Estimated by a model fitted to DFT

ML-estimated r²SCAN+rVV10 predicts that bcc Li(100)/tetragonal NbPd₃(001) has a work of separation of 2.45 J m⁻². ML-estimated r²SCAN+rVV10 gives Pm-3m Ti3InN(110) on Pnma LaYO3(100) (remark: this method failed a lab check: work of separation) a work of separation of 2.41 J m⁻². ML-estimated r²SCAN+rVV10 predicts that cubic Pd₃Sn(100)/tetragonal LaCuOS(001) (remark: this method failed a lab check: work of separation) has a work of separation of 2.52 J m⁻². ML-estimated r²SCAN+rVV10 gives hexagonal Ti(101̄0)/orthorhombic Cu₃Sn(100) a work of separation of 3.44 J m⁻².